Estimates, from a fitted model

# ML-estimated fundamental band gap [eV]; ML-estimated formation enthalpy [eV/at.]; ML-estimated volume per atom [Å³]; ML-estimated thermal conductivity [W/(m K)]; ML-estimated Youngs modulus [GPa]
Cs2Mg3Ru2O8, 1.2, -2.01, 16.60, 2.6, 68
Cd2Mg0.21O3Zn0.79, 2.6, -1.54, 13.87, 5.6, 80
NaRbCrO4, 2.7, -2.04, 16.70, 1.7, 37
Ba0.7Sr0.3ZrS3, 1.8, -2.09, 24.2, 1.1, 90
NaSm(TeSe3)2, 1.1, -0.76, 27.5, 0.63, 35
Tl2Te2.85S0.15, 0.65, -0.19, 33.5, 0.37, 22
Mo0.91Bi2Te0.09O6, 2.5, -1.63, 13.78, 1.9, 100
Tl2Zn2.75Cd0.25S4, 2.4, -0.73, 22.9, 0.9, 52
K1.5Rb1.5AgSn3Se8, 1.8, -0.76, 31.0, 0.46, 27
SrEu2Ru3O10, 0.46, -2.19, 12.13, 2.5, 190
Sb1.6Bi0.4TeSI2, 1.2, -0.28, 32.8, 0.53, 27
TaO4, 3.3, -2.03, 14.04, 4.4, 100
RbGdHgS3, 3.1, -1.48, 26.7, 0.9, 46
CuIn0.6Zn0.4Se2, 1.2, -0.55, 23.1, 3.4, 64
Rb2P2PdSe6, 1.7, -0.67, 29.2, 0.8, 20
La0.03Al0.97Sb [F-43m], 1.5, -0.26, 29.2, 20, 71
CdInPSe, 1.4, -0.53, 26.6, 7.0, 63
K2VCuTe4, 0.9, -0.65, 32.6, 0.9, 19
Al2GeS, 1.8, -0.56, 21.8, 10, 90
CsGdCd0.47Ba0.53Se3 [Cmcm, No. 63], 2.9, -1.83, 32.7, 0.67, 39
V5BrO7, 0.76, -2.44, 11.58, 4.7, 160
PdSe0.3S1.7, 0.8, -0.27, 19.62, 19, 58
La2GeSe4.6S0.4, 1.7, -1.60, 26.0, 0.8, 65
Ba2Sb0.99As1.01S5, 2.0, -1.24, 27.6, 0.71, 42